Estimated by a model fitted to DFT

F_{N}-V_{N} in h-BN was studied in ML-estimated HSE06, where its Eb for (F_{N}–V_{N})⁰ formed from F_{N}⁰ + V_{N}⁰ (energy released on pairing) equals 1.25 eV.
Cd on Si's site next to interstitial O in diamond cubic Si in Fd-3m was studied in surrogate HSE06, where its Eb for EF = Ev + Eg/2 (energy released on pairing) equals 0.51 eV.
Within ML-HSE06, C_{O}-Li_{Zr} in HfO4Zr in Pc (compositionally ordered alloy) is found to have an Eb for Fermi level at the host's own trapped hole's level (energy released on pairing) of 2.83 eV.
Within ML-HSE06, Ga_{Al}-Lu_{Al} in wurtzite AlN in P6_3mc is found to have an Eb for (Ga_{Al}–Lu_{Al})⁺ formed from Ga_{Al}⁰ + Lu_{Al}⁺ (energy released on pairing) of -0.01 eV.
Ba_{Ga}-Fe_{i} in monoclinic Ga2O3 was studied in estimated HSE06, where its Eb for (Ba_{Ga}–Fe_{i})²⁺ formed from Ba_{Ga}⁰ + Fe_{i}²⁺ (energy released on pairing) equals 0.49 eV.
Within estimated HSE06, Sn_{Ge}-Ti_{Ge} in α-Ge is found to have an Eb for (Sn_{Ge}–Ti_{Ge})⁰ formed from Sn_{Ge}⁰ + Ti_{Ge}⁰ (energy released on pairing) of 0.03 eV.
Within ML-predicted HSE06, Cl_{i}-O_{i} in corundum (Al2O3) is found to have an Eb for (Cl_{i}–O_{i})⁰ formed from Cl_{i}⁰ + O_{i}⁰ (energy released on pairing) of 0.83 eV.
Within surrogate HSE06, C_{Si}-Cr_{Si} in 4H-CSi is found to have an Eb for (C_{Si}–Cr_{Si})⁻ formed from C_{Si}⁰ + Cr_{Si}⁻ (energy released on pairing) of 0.29 eV.
La_{Hf}-N_{i} in monoclinic HfO2 was studied in estimated HSE06, where its Eb for (La_{Hf}–N_{i})³⁺ formed from La_{Hf}⁰ + N_{i}³⁺ (energy released on pairing) equals 0.79 eV.
Re on Si's site next to interstitial H in α-quartz SiO2 in P3221 was studied in ML-estimated HSE06, where its Eb for neutral pair from neutral constituents (energy released on pairing) equals 2.49 eV.
Within surrogate HSE06, P_{S}-Li_{i} in 2H-MoS2 is found to have an Eb for (P_{S}–Li_{i})⁰ formed from P_{S}⁻ + Li_{i}⁺ (energy released on pairing) of 0.58 eV.
Within ML-HSE06, Al_{Zr}-V_{Zr} in m-O2Zr is found to have an Eb for (Al_{Zr}–V_{Zr})⁰ formed from Al_{Zr}⁰ + V_{Zr}⁰ (energy released on pairing) of 1.09 eV.
Within ML-HSE06, Ca_{C}-Ni_{C} in diamond (C) is found to have an Eb for neutral pair from neutral constituents (energy released on pairing) of 6.01 eV.
Within ML-estimated HSE06, Al on In's site next to Sb on In's site in CuAu-I ordered InGaAs2 in P-4m2 (an ordered alloy) is found to have an Eb for neutral pair from neutral constituents (energy released on pairing) of -0.06 eV.
Within ML-HSE06, As_{O}-V_{O} in bixbyite In2O3 is found to have an Eb for Fermi level at the host's own trapped hole's level (energy released on pairing) of -2.24 eV.
Within ML-HSE06, Te_{N}-Cl_{i} in wurtzite GaN in P6_3mc is found to have an Eb for EF = Ev + Eg/2 (energy released on pairing) of -0.33 eV.
Ag_{Si}-H_{i} in zinc blende GeSi (compositionally ordered alloy) was studied in ML-HSE06, where its Eb for (Ag_{Si}–H_{i})⁰ formed from Ag_{Si}⁻ + H_{i}⁺ (energy released on pairing) equals 1.01 eV.
As_{Te}-Y_{Zn} in zinc blende TeZn was studied in ML-predicted HSE06, where its Eb for neutral pair from neutral constituents (energy released on pairing) equals 2.81 eV.
K on Ga's site next to Se on As's site in zinc-blende GaAs in F-43m was studied in ML-predicted HSE06, where its Eb for (K_{Ga}–Se_{As})⁺ formed from K_{Ga}⁰ + Se_{As}⁺ (energy released on pairing) equals 0.63 eV.
Within ML-HSE06, Al_{La}-C_{O} in A-type La2O3 is found to have an Eb for n-type limit, EF = Ec (energy released on pairing) of 0.17 eV.
Within ML-estimated HSE06, As on Hf's site next to Nb on Hf's site in HfSiO4 in I41/amd is found to have an Eb for (As_{Hf}–Nb_{Hf})⁴⁻ formed from As_{Hf}³⁻ + Nb_{Hf}⁻ (energy released on pairing) of -0.25 eV.
Within surrogate HSE06, C_{O}-Ta_{Ti} in tetragonal O3SrTi is found to have an Eb for (C_{O}–Ta_{Ti})⁰ formed from C_{O}⁻ + Ta_{Ti}⁺ (energy released on pairing) of 0.06 eV.
Ga on O's site next to interstitial Co in wurtzite BeO in P63mc was studied in ML-predicted HSE06, where its Eb for (Ga_{O}–Co_{i})⁵⁺ formed from Ga_{O}³⁺ + Co_{i}²⁺ (energy released on pairing) equals -1.78 eV.
Within ML-estimated HSE06, Al_{Si}-As_{Si} in sinoite (N2OSi2) is found to have an Eb for n-type limit, EF = Ec (energy released on pairing) of -1.22 eV.
C_{Se}-Co_{i} in zinc blende SeZn in F-43m was studied in ML-HSE06, where its Eb for (C_{Se}–Co_{i})⁰ formed from C_{Se}⁻ + Co_{i}⁺ (energy released on pairing) equals 1.61 eV.
Ca on W's site next to interstitial H in 2H-WS2 in P63/mmc was studied in surrogate HSE06, where its Eb for (Ca_{W}–H_{i})⁰ formed from Ca_{W}⁻ + H_{i}⁺ (energy released on pairing) equals 1.35 eV.
C_{O}-Mg_{Zn} in zincite (OZn) was studied in ML-predicted HSE06, where its Eb for p-type limit, EF = Ev (energy released on pairing) equals 0.02 eV.
Hf on Cu's site next to Sn on Cu's site in Cu2O in Pn-3m was studied in surrogate HSE06, where its Eb for (Hf_{Cu}–Sn_{Cu})⁰ formed from Hf_{Cu}⁰ + Sn_{Cu}⁰ (energy released on pairing) equals 0.83 eV.
Within surrogate HSE06, Ca_{In}-F_{i} in GaInO4Zn in P2/m (compositionally ordered alloy) is found to have an Eb for (Ca_{In}–F_{i})⁰ formed from Ca_{In}⁰ + F_{i}⁰ (energy released on pairing) of 1.08 eV.
Within ML-HSE06, Li_{Mg}-Zn_{Mg} in MgO in Fm-3m is found to have an Eb for (Li_{Mg}–Zn_{Mg})⁰ formed from Li_{Mg}⁻ + Zn_{Mg}⁺ (energy released on pairing) of 0.58 eV.
H_{i}-Li_{i} in zinc blende SZn was studied in estimated HSE06, where its Eb for p-type limit, EF = Ev (energy released on pairing) equals -0.26 eV.
Within surrogate HSE06, Mg_{Si}-Y_{Si} in β-N4Si3 is found to have an Eb for (Mg_{Si}–Y_{Si})⁻ formed from Mg_{Si}⁻ + Y_{Si}⁰ (energy released on pairing) of 0.64 eV.